# A fitted model's guesses for possibly hypothetical materials

compound  symmetry  theory  static dielectric constant
V2CrHfO6  P1  ML-r²SCAN+U and HSE06  15